Surrogate-model predictions

P21/c MoO2(10-1) on R-3m Sb(0001) by ML-r2SCAN+rVV10 => separation work 0.32 J/m²
LaH$_2$(111) (Fm-3m) on a Sr$_2$TiO$_4$(110) (I4/mmm) substrate by ML-r2SCAN+rVV10 (remark: this method failed a lab check: work of separation) => separation work 1.26 J/m²
WB(112) (I4$_1$/amd) on a NaRhO$_2$(10-14) (R-3m) substrate by ML-r2SCAN+rVV10 (remark: this method failed a lab check: work of separation) => separation work 2.39 J/m²
ErSb(100) (Fm-3m) on a SrAgP(10-10) (P6$_3$/mmc) substrate by ML-r2SCAN+rVV10 (remark: this method failed a lab check: work of separation) => separation work 0.98 J/m²
Mo$_5$Ge$_3$(101) (I4/mcm) on a NbIr(101) (P4/mmm) substrate by ML-r2SCAN+rVV10 => separation work 4.31 J/m²
YZn(111) (Pm-3m) on a MoS$_2$(0001) (P6$_3$/mmc) substrate by ML-r2SCAN+rVV10 (remark: this method failed a lab check: work of separation) => separation work 1.43 J/m²
Ru(10-10) (P6$_3$/mmc) on a Th$_2$N$_2$Te(101) (I4/mmm) substrate by ML-r2SCAN+rVV10 (remark: this method failed a lab check: work of separation) => separation work 1.95 J/m²
Au(111) (Fm-3m) on a LaAlO$_3$(0001) (R-3c) substrate by ML-r2SCAN+rVV10 (remark: this method failed a lab check: work of separation) => separation work 0.71 J/m²
P63/mmc Ti3Al(0001) on P63/mmc BaAgSb(0001) by ML-r2SCAN+rVV10 (remark: this method failed a lab check: work of separation) => separation work 0.83 J/m²
YScO$_3$(001) (Pnma) on a CaNb$_2$O$_6$(100) (Pbcn) substrate by ML-r2SCAN+rVV10 => separation work 1.03 J/m²
LaPb$_3$(110) (Pm-3m) on a LaSn$_3$(110) (Pm-3m) substrate by ML-r2SCAN+rVV10 => separation work 1.73 J/m²
Ti(10-10) (P6$_3$/mmc) on a Ni$_3$P(110) (I-4) substrate by ML-r2SCAN+rVV10 => separation work 4.29 J/m²
Os(10-10) (P6$_3$/mmc) on a RbLuS$_2$(10-14) (R-3m) substrate by ML-r2SCAN+rVV10 (remark: this method failed a lab check: work of separation) => separation work 1.74 J/m²
Ru$_2$Si(001) (Pnma) on a Si$_3$Ge(112) (P-4m2) [diamond structure (110)] substrate by ML-r2SCAN+rVV10 (remark: this method failed a lab check: work of separation) => separation work 3.83 J/m²
PtSb(10-10) (P6$_3$/mmc) on a La$_2$O$_2$Se(0001) (P-3m1) substrate by ML-r2SCAN+rVV10 (remark: this method failed a lab check: work of separation) => separation work 0.48 J/m²
P63/mmc NbSe2(0001) on R-3 CaSnO3(0001) by ML-r2SCAN+rVV10 (remark: this method failed a lab check: work of separation) => separation work 0.49 J/m²